Ca$_{2}$Pd$_{2}$As(110) surface [Immm] was studied in an ML model of the study of adsorption in HSE06 (starting from r2SCAN's structures), where its HSE06 adsorption energy of H$_{2}$O equals -0.74 eV. Within ML-RPBE, AuHg$_{2}$(0001) surface [P6$_{3}$/mmc] is found to have an E$_{ad}$ of C using RPBE of 4.80 eV. Within ML-RPBE, UScCu$_{2}$(120) surface [P2$_{1}$/m] is found to have a RPBE adsorption energy of OH of -1.89 eV. Y$_{4}$ZnTe(110) surface [Pc] was studied in ML-r2SCAN, where its meta-GGA (r2SCAN) adsorption energy for *H equals -1.19 eV. The (11-20) surface of AgIn4As3 [P-3m1] was studied in ML-RPBE, where its E$_{ad}$ of O using RPBE equals 0.75 eV. Zr$_{3}$Al(321) surface [Pm$\bar{3}$n] was studied in ML-BEEF-vdW, on RPBE's structures, where its ΔE$_{ads}$ of H* (DFT, BEEF-vdW) equals -1.03 eV. Within ML-RPBE, C$_{8}$H$_{16}$CaO$_{9}$P$_{2}$(100) surface [C2/c] is found to have a RPBE adsorption energy of OH of 1.50 eV. The (001) surface of ZrFe6Ge [P4/mmm] was studied in ML-r2SCAN, where its r2SCAN-calculated adsorption energy E$_{ads}$ for COOH equals -2.04 eV.